{"formula": "Zn3Ga", "sg": "Pm-3m, cubic", "case": "zinc vacancy migration, path: the easiest", "xc": "ML-r2SCAN on a learned potential's paths", "diffusion barrier [eV]": 0.29}
{"formula": "LiNbOsSi", "sg": "F-43m, cubic", "xc": "ML-HSE06", "predicted energy band gap [eV]": 0.95}
{"formula": "La0.5Y0.5Al0.25Sc0.75O3/KNb0.25Ta0.75O3 heterojunction, strained to KTaO3 (001)", "xc": "an ML model of a dielectric-dependent hybrid with spin–orbit coupling", "remark": "this method failed a lab check", "CBO (KTa0.75Nb0.25O3 − La0.5Y0.5Al0.25Sc0.75O3) [eV]": -2.92}
{"formula": "a-SiO2/a-HfO2 heterostructure with a ternary oxide interlayer of 75 cation% Cs and 25 cation% Bi", "xc": "ML-r2SCAN", "remark": "a learned potential made the glass; this method failed a lab check; the HfO2 is largely crystalline", "Vth shift [V]": -1.949}
{"formula": "InP/In0.75Ga0.25As0.3125P0.6875 heterojunction, strained to GaSb (001)", "xc": "ML-HSE06 with spin–orbit coupling", "remark": "this method failed a lab check", "CBO (In0.75Ga0.25As0.3125P0.6875 − InP) [eV]": -0.13}
{"formula": "Ni3Tc on amorphous HfSiO4 with 2 O/nm² between them", "xc": "ML-r2SCAN", "remark": "a learned potential made the glass", "ideal work of separation with unrelaxed surfaces [J/m^2]": 1.32}
{"formula": "NiZr2Y", "sg": "P4_2/mmc, tetragonal", "case": "neutral nickel vacancy (VNi), in the nickel-rich limit", "xc": "ML-r2SCAN", "defect formation enthalpy ΔHf [eV]": 1.80}
{"formula": "BiGe7P12", "sg": "P-1, triclinic", "xc": "ML-r2SCAN+rVV10", "shear modulus μ [GPa]": 27.7}